Task: estimate the ML-r2SCAN result for Mo₃IrRb₂O₁₂ (C2/m, #12).
Answer: effective mass of electrons 5.6 m_0

Q: What does ML-r2SCAN give for KB₃Se₅ (Pna2₁, #33)?
A: The effective mass of electrons is 1.37 m_0.

Task: estimate the ML-r2SCAN result for RuMgNa₂O₄ (P2/m, #10).
Answer: effective mass of electrons 4.9 m_0

Q: What does ML-r²SCAN+U give for MnCoCa₃O₆ (C2/c, #15)?
A: The effective mass of electrons is 6.1 m_0.

Q: What does ML-r²SCAN+rVV10 give for Ge₁₀H₁₄ (Cm, #8)?
A: The effective mass of electrons is 0.54 m_0.

Q: What does ML-r²SCAN+rVV10 give for CaSrSi₁₀Ge₆Se₁₉ (Cmc2₁, #36)?
A: The effective mass of electrons is 0.54 m_0.

Task: estimate the ML-r2SCAN result for Cu₃CoTeO₇ (Cmce, #64).
Answer: effective mass of electrons 1.70 m_0

Q: What does ML-r2SCAN give for Ta₂HfMg₂N₆ (C2/m, #12)?
A: The effective mass of electrons is 0.48 m_0.

Task: estimate the ML-r²SCAN+rVV10 result for K3Na2GaBr6 (I-4m2).
Answer: effective mass of electrons 0.82 m_0

Q: What does ML-r²SCAN+rVV10 give for MoCs₆P₄ (P6₃mc, #186)?
A: The effective mass of electrons is 2.17 m_0.

Q: What does ML-r2SCAN give for CoMgCsH₆ (P6₃/mmc, #194)?
A: The effective mass of electrons is 1.05 m_0.

Q: What does ML-r2SCAN give for ThBeN₂ (Cm, #8)?
A: The effective mass of electrons is 0.82 m_0.

Task: estimate the ML-r2SCAN result for Sr₃H₅Cl (Cmcm, #63).
Answer: effective mass of electrons 0.76 m_0

Q: What does ML-r²SCAN, without spin-orbit coupling, over all directions give for AuCa₄Sb₃ (P2₁/c, #14)?
A: The effective mass of electrons is 0.73 m_0.

Task: estimate the ML-HSE06 with spin-orbit coupling where it matters, over all directions result for In₇CuNa₆Se₁₄ (R3, #146).
Answer: effective mass of electrons 0.203 m_0

Task: estimate the ML-r²SCAN+rVV10 result for C₁₇H₁₉IrOS (P1̄, #2).
Answer: effective mass of electrons 6.6 m_0

Task: estimate the ML-r²SCAN+rVV10 result for RuC3O3Br2 (C2/m).
Answer: effective mass of electrons 4.6 m_0

Task: estimate the ML-r2SCAN result for Mo₂Fr₂O₇ (P1̄, #2).
Answer: effective mass of electrons 13.3 m_0

Task: estimate the ML-r2SCAN result for IrScLiSb (F4̄3m, #216).
Answer: effective mass of electrons 1.04 m_0

Task: estimate the ML-HSE06 with spin-orbit coupling where it matters, over all directions result for Y₃SbTe₆ (C2/m, #12).
Answer: effective mass of electrons 0.47 m_0

Task: estimate the ML-r²SCAN+rVV10 result for C₈H₁₆N₄Se₂ (C2/c, #15).
Answer: effective mass of electrons 2.63 m_0

Q: What does ML-r2SCAN give for ZnGeCl₆ (P3̄1c, #163)?
A: The effective mass of electrons is 1.01 m_0.

Q: What does ML-r²SCAN+rVV10 give for GeAsS (Pnna, #52)?
A: The effective mass of electrons is 0.62 m_0.

Task: estimate the ML-r²SCAN+U result for TlGaCr2O8 (C2/m).
Answer: effective mass of electrons 2.9 m_0